Read every value below as a machine-learned estimate of what the stated method would give, not as a calculation or measurement. Some random noise has been added.

Note that the surrogate r2SCAN bulk-to-interface segregation energy for a single Mg atom replacing Si where CaGe meets SiGe(001) (remark: an idealized interface) is -1.31 eV.
The table lists the surrogate r2SCAN solute segregation energy (energy with the dopant at its preferred interface site less that with it in the semiconductor) for an interface between Sc5Pb3 and Ge(001) containing S occupying one Ge site (remark: an idealized interface) as -4.2 eV.
Note that the surrogate r2SCAN interface segregation energy (lowest-energy interface site minus semiconductor bulk site) for a single Ta interstitial at the interface between V3Pt and Ge(111) (remark: an idealized interface) is -2.76 eV.
Question: For interstitial Ti where a-CaO meets Si(001) (remark: an idealized interface; a learned potential made the glass), what is the segregation energy in surrogate r2SCAN? Answer: -0.3 eV.
For a single Se atom replacing Si at the ZrIr3/Si(111) interface (remark: an idealized interface), surrogate r2SCAN gives the dopant segregation energy as -2.3 eV.
The surrogate r2SCAN result for the interface segregation energy (referenced to the dopant inside the semiconductor, negative if the best interface site attracts it) of Zr3Au on Si(110) with one Ti atom in an interstitial position at the interface (remark: an idealized interface) is -2.02 eV.
What does surrogate r2SCAN give for the best-site segregation energy (interface minus semiconductor interior) of the Cr_i defect placed at the Cu3Se2-on-Si(001) interface (remark: an idealized interface)? -0.88 eV.
The value we adopt for the surrogate r2SCAN best-site segregation energy (interface minus semiconductor interior) of the In_Ge substitutional defect sitting between the IrGe film and the Ge(110) surface (remark: an idealized interface) is -1.0 eV.
For an interstitial Mo atom at the boundary between SiGe(001) and a film of a-Dy2O3 (remark: an idealized interface; a learned potential made the glass), surrogate r2SCAN gives the segregation energy (energy change on moving the dopant from inside the semiconductor to its most stable interface site) as -1.10 eV.
According to surrogate r2SCAN, the dopant segregation energy (best interface site relative to the semiconductor interior, negative if the interface is preferred) for the Al-on-Si substitution at the interface that SiGe(001) forms with Cr3Ge (remark: an idealized interface) equals -1.24 eV.
Evaluating the dopant segregation energy (positive if the dopant prefers the semiconductor interior to every interface site) for the RuO2/SiGe(110) interface with the Fe_i defect (remark: an idealized interface) with surrogate r2SCAN gives about -2.1 eV.
The short answer is that the surrogate r2SCAN segregation energy (best interface site versus semiconductor bulk, negative values favour pile-up) for the Ca (fcc)/Si(110) interface with an extra Hf atom between lattice sites (remark: an idealized interface) is -2.68 eV.
Going by surrogate r2SCAN, the segregation energy for a single As atom replacing Si at the interface between Ni3Ge (Cu3Au type) and Si(111) (remark: an idealized interface) should be -0.47 eV.
[surrogate r2SCAN] The interfacial segregation energy (energy at the preferred interface site, taking the semiconductor interior as zero) for a substitutional As atom at the boundary between SiGe(001) and a film of Nb (remark: an idealized interface) is -1.2 eV.
Surrogate r2SCAN interface segregation energy for Ga occupying one Si site sitting between the PtSn4 film and the SiGe(110) surface (remark: an idealized interface): -0.8 eV.
With exchange and correlation described by surrogate r2SCAN, the segregation energy (final minus initial energy as the dopant leaves the semiconductor interior for the best interface site) for one Na atom in an interstitial position placed at the ZrAg-on-Si(001) interface (remark: an idealized interface) is -2.6 eV.
With the surrogate r2SCAN functional, the segregation energy per dopant atom for a single Ga atom replacing Si located at the SiGe(110)/Co boundary (remark: an idealized interface) works out to about -0.3 eV.
When an extra Cu atom between lattice sites at the interface between Pt3Si and SiGe(110) (remark: an idealized interface) is treated with surrogate r2SCAN, the segregation energy (minimum dopant energy over interface sites minus its energy within the semiconductor) is -2.4 eV.
